# A fitted model's guesses

- AgMg(110) on V-ended VB2(0001) (aluminium diboride structure): ML-r2SCAN+rVV10 (remark: this method failed a lab check) reversible work per unit area to separate the interface into two free surfaces 3.2 J m-2
- SrGa12Sb6Se10 in I-43m: ML-r2SCAN+rVV10 bulk modulus B 46 GPa
- TiCu2Al on Si(001), with segregated P: ML-r2SCAN interfacial energy σ 0.9 J m-2
- Ti2Ga/ZnO(0001) Schottky contact: ML-r2SCAN interfacial energy σ -3.7 J m-2
- C14H15NO2 in P-1: ML-r2SCAN average lattice thermal conductivity κL at 300 K without isotope scattering (Boltzmann transport equation, r2SCAN) 1.6 W/(m·K)
- Zn8CuNiO10 in P1: ML-r2SCAN+U E_form -1.5 eV/atom
- interface of PbHfO3 with PbTiO3, coherently strained to (001)-oriented YAl0.5Sc0.5O3: an ML model of a dielectric-dependent hybrid+SOC (remark: this method failed a lab check) conduction band lineup (PbTiO3 measured from PbHfO3) -0.5 eV
- Ti2BiSe in P6_3/mmc: ML-r2SCAN unscreened plasma frequency 2.8 eV
- Bi2TeO6(110) [Cmce] covered by Bi2MgO6(101) [P4_2/mnm]: ML-r2SCAN+rVV10 with HSE06 band edges valence band lineup (Bi2MgO6 measured from Bi2TeO6) -0.3 eV
- Ga8Te3S5 in R3m: ML-r2SCAN mh* 0.5 m0
- Sc2Se3S3 in Pm: ML-HSE06 optical dielectric constant 7.4
- SrSnCl4 in I-4m2: ML-r2SCAN shear modulus 8 GPa
- CdPuO2(TeO3)2 in P-1: ML-r2SCAN+rVV10 estimated bandgap energy 1.5 eV
- P6/mmm YCu5(10-10) on Pa-3 PtP2(100): ML-r2SCAN+rVV10 with HSE06 band edges (remark: this method failed a lab check) electron injection barrier 1.0 eV
- amorphous aluminum lutetium hafnium oxide (Lu/(Al+Lu+Hf) = 0.37, Hf/(Al+Lu+Hf) = 0.19): ML-r2SCAN+rVV10 (remark: a learned potential made the glass) modulus of elasticity 134 GPa
- Ni(100) contact to single-layer MoS2: ML-r2SCAN+rVV10 energy per unit area to separate the interface into unrelaxed slabs 1.8 J m-2
- Al(001) deposited on rhenium trioxide-type ReO3(110): ML-r2SCAN+rVV10 (remark: this method failed a lab check) reversible work per unit area to separate the interface into two free surfaces 2.2 J m-2
- BL SrBi2(H2O)2: ML-r2SCAN+rVV10 (remark: this method failed a lab check) energy per unit area required to separate the layers 0.40 J m-2
- interface of YGa0.25Sc0.75O3 with KNbO3, coherently strained to (001)-oriented LaAl0.5Y0.5O3: an ML model of a dielectric-dependent hybrid+SOC (remark: this method failed a lab check) conduction band lineup (KNbO3 measured from YGa0.25Sc0.75O3) -3.5 eV
- Nb2CoOsSn2 in I-42d: ML-r2SCAN bulk modulus B 171 GPa
- InAs/In0.5Al0.375Ga0.125As on Ge(110): ML-HSE06+SOC (remark: this method failed a lab check) conduction band lineup (In0.5Al0.375Ga0.125As measured from InAs) 0.6 eV
- Co8MnS8 in Fm-3m: ML-r2SCAN shear modulus 68 GPa
- Mn in Al at 400 K: ML-r2SCAN free energy change per solute atom on segregation from the bulk to grain boundaries -0.1 eV
- LaCu2/ZnTe(110) Schottky contact: ML-r2SCAN interfacial energy σ -1.1 J m-2
- La4Hf3Ti9(10-2) surface in P1: ML-r2SCAN surface energy σ 1.3 J m-2
- KNiAsO4·H2O in Pmn2_1: ML-r2SCAN+U and HSE06 static relative permittivity 7
- Ru(10-11) contact to single-layer SnS2: ML-r2SCAN+rVV10 energy per unit area to separate the interface into unrelaxed slabs 7.2 J m-2
- V(110) on PtSi(011) (MnP structure): ML-r2SCAN+rVV10 (remark: this method failed a lab check) reversible work per unit area to separate the interface into two free surfaces 4.0 J m-2
- P63/mmc Hf(10-10) on F-43m AlSb(111)B, fit 2: ML-r2SCAN+rVV10 with HSE06 band edges (remark: this method failed a lab check) electron injection barrier 1.0 eV
- InAlO3(210) surface in Pnma: ML-r2SCAN ionization potential (IP) 6.8 eV
- interface of InAlAs (18.75% In) with In0.4375Ga0.5625As0.5625P0.4375, coherently strained to (110)-oriented GaAs: ML-HSE06+SOC (remark: this method failed a lab check) valence band lineup (In0.1875Al0.8125As measured from In0.4375Ga0.5625As0.5625P0.4375) -0.3 eV
- C14H28Zn3N6O20P4 in P-1, neutral hydrogen-site vacancy (V_H), H-rich: ML-r2SCAN+rVV10 formation energy 1.9 eV